These calculated values have been blurred a little, so none is exact.

The approximate r²SCAN result for the lowest energy found at a separation of 3.22 Å relative to the nearest-neighbor pair (charge state +2) of a Cl$_\text{O}$-Si$_\text{Al}$ pair in alpha-alumina is about 0.1 eV.
The approximate r²SCAN prediction for the lowest energy found at a separation of 3.61 Å relative to the nearest-neighbor pair (charge state 0) of an As$_\text{Si}$-B$_\text{C}$ pair in 4H-silicon carbide (P6$_3$mc) is about 0.8 eV.
For the lowest energy found at a separation of 3.79 Å relative to the nearest-neighbor pair (charge state +1) of Na on Zn's site next to a vacancy of O in wurtzite ZnO (P63mc), approximate r²SCAN yields 0.45 eV.
When a Ge$_\text{Si}$-Sc$_\text{Si}$ pair in 4H-silicon carbide (P6$_3$mc) is treated with approximate r²SCAN, the lowest energy found at a separation of 4.36 Å relative to the nearest-neighbor pair (charge state -1) is -0.03 eV.
The approximate r²SCAN prediction for the lowest energy found at a separation of 3.23 Å relative to the nearest-neighbor pair (charge state 0) of C on N's site next to Sn on Ga's site in wurtzite GaN (P63mc) is 0.3 eV.
For a system consisting of a N$_\text{O}$-P$_\text{Si}$ pair in hafnon (hafnium silicate), the approximate r²SCAN lowest energy found at a separation of 3.53 Å relative to the nearest-neighbor pair (charge state 0) is about 0.9 eV.
The lowest energy found at a separation of 3.23 Å relative to the nearest-neighbor pair (charge state -1) that approximate r²SCAN assigns to a Na$_\text{Zn}$-S$_\text{O}$ pair in ZnO (zinc oxide) is -0.09 eV.
With exchange and correlation described by approximate r²SCAN, the lowest energy found at a separation of 4.97 Å relative to the nearest-neighbor pair (charge state +3) for Hf on Y's site next to a vacancy of O in cubic Y2O3 (Ia-3) is about 0.3 eV.
With the approximate r²SCAN functional, the lowest energy found at a separation of 4.7 Å relative to the nearest-neighbor pair (charge state +1) for an In$_\text{Ga}$-S$_\text{As}$ pair in GaAs (gallium arsenide) works out to about 0.24 eV.
Approximate r²SCAN predicts the lowest energy found at a separation of 3.88 Å relative to the nearest-neighbor pair (charge state -2) for a N$_\text{O}$-N$_\text{O}$ pair in monoclinic zirconia (P2$_1$/c) to be -0.1 eV.
Based on approximate r²SCAN, the lowest energy found at a separation of 4.36 Å relative to the nearest-neighbor pair (charge state -3) for C on O's site next to Y on Hf's site in monoclinic HfO2 (P21/c) is estimated at about -0.67 eV.
The lowest energy found at a separation of 4.56 Å relative to the nearest-neighbor pair (charge state -3) for a Ca$_\text{Zr}$-Y$_\text{Zr}$ pair in m-zirconia, according to approximate r²SCAN, is 0.1 eV.
Our approximate r²SCAN estimate of the lowest energy found at a separation of 5.91 Å relative to the nearest-neighbor pair (charge state +3) for a P$_\text{In}$-Sn$_\text{In}$ pair in InP (indium phosphide) is about -0.1 eV.
Our approximate r²SCAN estimate of the lowest energy found at a separation of 5.55 Å relative to the nearest-neighbor pair (charge state -1) for a B$_\text{Ge}$-Sn$_\text{Ge}$ pair in zincblende SiGe (ordered alloy phase) (remark: B_Ge–Sn_Ge(-1) can rearrange into a lower defect) is about -0.09 eV.
